Surrogate-model predictions

TiSi₂ (111) [Fddd] grown on YPtSb (110) [F4̄3m]
functional: estimated r2SCAN+rVV10
remark: this method failed a lab check: work of separation
work of separation: 1.9 J/m²

Fmmm Rb2P3(111) on I4/mmm Ba2ZrO4(001)
functional: estimated r2SCAN+rVV10
work of separation: 0.38 J/m²

P63/mmc Zr2InN(0001) on P4/mmm MnPt(110)
functional: estimated r2SCAN+rVV10
work of separation: 4.11 J/m²

Pt₃Si (110) [C2/m] grown on Hf (0001) [P6₃/mmc]
functional: estimated r2SCAN+rVV10
work of separation: 5.43 J/m²

LiPb (101̄1) [R3̄m] grown on Pt₂Si₃ (0001) [P6₃/mmc]
functional: estimated r2SCAN+rVV10
work of separation: 2.02 J/m²

Ti₅Se₄ (110) [I4/m] grown on Ca₂GeO₄ (100) [Pnma]
functional: estimated r2SCAN+rVV10
remark: this method failed a lab check: work of separation
work of separation: 0.97 J/m²

P63/mmc MnBi(10-10) on Fm-3m Pt(110)
functional: estimated r2SCAN+rVV10
work of separation: 3.45 J/m²

Ir (001)/rock salt-structured BaO (110) interface
functional: estimated r2SCAN+rVV10
remark: this method failed a lab check: a work of adhesion's change between two substrates
work of separation: 1.62 J/m²

Cu3Au(111) on ZrO2(001) (tetragonal zirconia structure)
functional: estimated r2SCAN+rVV10
remark: this method failed a lab check: a work of adhesion's change between two substrates
work of separation: 0.83 J/m²

NbC (100) [Fm3̄m] grown on CaBr₂ (010) [Pnnm]
functional: estimated r2SCAN+rVV10
remark: this method failed a lab check: work of separation
work of separation: 0.36 J/m²

Al (111) [Fm3̄m] grown on NbTe₂ (201̄) [C2/m]
functional: estimated r2SCAN+rVV10
work of separation: 0.67 J/m²

Ru (0001) [P6₃/mmc] grown on Zr₉S₂ (101) [I4₁/amd]
functional: estimated r2SCAN+rVV10
work of separation: 4.42 J/m²

Pb (001)/Si-terminated 312 MAX-structured Ti₃SiC₂ (0001) interface
functional: estimated r2SCAN+rVV10
remark: this method has passed no lab check, and failed one on pairs that react
work of separation: 1.1 J/m²

YPd₃ (110) [Pm3̄m] grown on LaCu₂ (101̄1) [P6/mmm]
functional: estimated r2SCAN+rVV10
work of separation: 3.32 J/m²

Al (001)/α-MoB-structured WB (110) interface
functional: estimated r2SCAN+rVV10
remark: this method has passed no lab check, and failed one on pairs that react
work of separation: 2.87 J/m²

R-3c LaCuO3(01-12) on P21/m HfSe3(001)
functional: estimated r2SCAN+rVV10
remark: this method failed a lab check: work of separation
work of separation: 0.66 J/m²

Ni(001) on CaTiO3(100) (orthorhombic perovskite structure)
functional: estimated r2SCAN+rVV10
remark: this method failed a lab check: a work of adhesion's change between two substrates
work of separation: 1.51 J/m²

SiC (111)A [F4̄3m] grown on Cu₂O (111) [Pn3̄m]
functional: estimated r2SCAN+rVV10
work of separation: 2.77 J/m²

GeO₂ (101̄0) [P3₁21] grown on LaBO₃ (011) [Pnma]
functional: estimated r2SCAN+rVV10
work of separation: 1.84 J/m²

Y₃Ge₅ (011) [Fdd2] grown on HfSe₃ (101) [P2₁/m]
functional: estimated r2SCAN+rVV10
remark: this method failed a lab check: work of separation
work of separation: 0.96 J/m²

YCu₅ (0001) [P6/mmm] grown on Sn (101) [I4₁/amd]
functional: estimated r2SCAN+rVV10
work of separation: 2.21 J/m²

TiIr₃ (111) [Pm3̄m] grown on Nb₂AlC (0001) [P6₃/mmc]
functional: estimated r2SCAN+rVV10
work of separation: 5.94 J/m²

LuMg (100) [Pm3̄m] grown on TiN (100) [Fm3̄m]
functional: estimated r2SCAN+rVV10
work of separation: 2.05 J/m²

Fe₃Si (100) [Fm3̄m] grown on CoGe₂ (111) [Cmce]
functional: estimated r2SCAN+rVV10
work of separation: 3.89 J/m²